Estimates, from a fitted model

Columns: ML-estimated linear thermal expansion coefficient [10⁻⁶/K]; ML-estimated thermal conductivity [W/(m K)]
BaZrV2O8 = 5.5 2.71
Mn4As6N12O = 6.8 8.9
VC5O5 = 11.5 5.3
In4Si3O12 (#148) = 6.1 5.4
MgSeS5MoZn2 = 10.8 1.81
Zr2C0.97B0.03S = 8.5 30.4
GaHgF4 = 16.2 1.73
Se2N2O = 29.6 2.04
MoAlO4 (#12) = 6.3 6.3
Tl0.9P0.1 = 28.6 10.5
Na3.6K0.4I2O = 32.7 0.90
Sn2As = 16.8 19.4
Fe0.59Lu0.41 = 11.8 10.7
KGaGe2O6 = 8.6 3.91
Si0.09Ge0.91 = 6.2 13.4
NiPtSn3 = 13.5 32.8